Approximate values from a learned model for known or invented materials (not first-principles results)

ML-r2SCAN+rVV10 run on 1L-GeSe/HfN (100) finished: unrelaxed work of separation = 1.7 J/m²
ML-r2SCAN+rVV10 run on monolayer ZrSe2 on TiTe2 finished: unrelaxed work of separation = 0.3 J/m²
ML-r2SCAN+rVV10 run on 1L-WSi2N4/Ru (10-11) finished: unrelaxed work of separation = 0.6 J/m²
ML-r2SCAN+rVV10 run on 1L-BiOBr/Os (0001) finished: unrelaxed work of separation = 0.5 J/m²
ML-r2SCAN+rVV10 run on 1L-HfS2/Hf (0001) finished: unrelaxed work of separation = 2.7 J/m²
ML-r2SCAN+rVV10 run on 1L-ZrS2/RuAl (110) finished: unrelaxed work of separation = 2.0 J/m²
ML-r2SCAN+rVV10 run on 1L-SnSe2/Fe (100) finished: unrelaxed work of separation = 5.1 J/m²
ML-r2SCAN+rVV10 run on monolayer GeSe on Zn(10-10) finished: unrelaxed work of separation = 0.6 J/m²
ML-r2SCAN+rVV10 run on 1L-MoTe2/VSe2 finished: unrelaxed work of separation = 0.3 J/m²
ML-r2SCAN+rVV10 run on 1L-MoSSe (S side down)/HfTe2 finished: unrelaxed work of separation = 0.3 J/m²
ML-r2SCAN+rVV10 run on 1L-HfSe2/TiN (110) finished: unrelaxed work of separation = 1.4 J/m²
ML-r2SCAN+rVV10 run on 1L-BiOI/NiTe2 finished: unrelaxed work of separation = 0.2 J/m²
ML-r2SCAN+rVV10 run on 1L-PdS2/ZrN (100) finished: unrelaxed work of separation = 2.8 J/m²
ML-r2SCAN+rVV10 run on 1L-GeS/In (001) finished: unrelaxed work of separation = 0.5 J/m²
ML-r2SCAN+rVV10 run on 1L-MoSe2/Cd (0001) finished: unrelaxed work of separation = 0.5 J/m²
ML-r2SCAN+rVV10 run on monolayer Sb2Te3 on Pt3Sn(111) finished: unrelaxed work of separation = 1.3 J/m²
ML-r2SCAN+rVV10 run on 1L-ZrS2/Ni (111) finished: unrelaxed work of separation = 1.6 J/m²
ML-r2SCAN+rVV10 run on 1L-BiOBr/CuZn (110) finished: unrelaxed work of separation = 0.3 J/m²
ML-r2SCAN+rVV10 run on 1L-ZrS3/HfN (100) finished: unrelaxed work of separation = 3.6 J/m²
ML-r2SCAN+rVV10 run on 1L-WS2/In (101) finished: unrelaxed work of separation = 0.4 J/m²
ML-r2SCAN+rVV10 run on monolayer MoS2 on NiSi2(111) finished: unrelaxed work of separation = 0.4 J/m²
ML-r2SCAN+rVV10 run on 1L-Sb2Te3/Ru (0001) finished: unrelaxed work of separation = 2.0 J/m²
ML-r2SCAN+rVV10 run on monolayer InSe on TaC(100) finished: unrelaxed work of separation = 0.6 J/m²
ML-r2SCAN+rVV10 run on 1L-GaTe/Sb (01-12) finished: unrelaxed work of separation = 0.3 J/m²
ML-r2SCAN+rVV10 run on monolayer antimonene on Cr(100) finished: unrelaxed work of separation = 4.1 J/m²
ML-r2SCAN+rVV10 run on 1L-ZrSe2/MoSi2 (110) finished: unrelaxed work of separation = 0.9 J/m²
ML-r2SCAN+rVV10 run on 1L-BiOCl/Au (110) finished: unrelaxed work of separation = 0.4 J/m²
ML-r2SCAN+rVV10 run on 1L-h-BN/TiC (100) finished: unrelaxed work of separation = 0.4 J/m²
ML-r2SCAN+rVV10 run on 1L-Bi2Se3/NbC (100) finished: unrelaxed work of separation = 0.7 J/m²
ML-r2SCAN+rVV10 run on monolayer SnS on Ti(0001) finished: unrelaxed work of separation = 5.0 J/m²
ML-r2SCAN+rVV10 run on 1L-SnO/Mg (10-10) finished: unrelaxed work of separation = 0.4 J/m²
ML-r2SCAN+rVV10 run on 1L-PtTe2/NiSi2 (111) finished: unrelaxed work of separation = 0.8 J/m²